* aluminum indium nitride Al$_2$InN$_3$ (#156), V$_{\mathrm{N}}$ defect: ML-r²SCAN with HSE06 band edges (remark: further charges may be stable) (1+/0) donor level above the valence band 2.50 eV
* nickel indium tungsten oxide NiInW$_2$O$_8$ (#15), W$_{\mathrm{In}}$ defect: ML-HSE (remark: further charges may be stable) (1+/0) donor level above the valence band 1.23 eV
* gadolinium lutetium oxide Gd$_7$LuO$_{12}$ (#24), V$_{\mathrm{Lu}}$ defect: ML-HSE (remark: further charges may be stable) (1+/0) donor level above the valence band 1.00 eV
* Ba$_4$MgN$_6$Si$_2$ (#70), La$_{\mathrm{Ba}}$ defect: ML-HSE (remark: further charges may be stable) (1+/0) donor level above the valence band 2.57 eV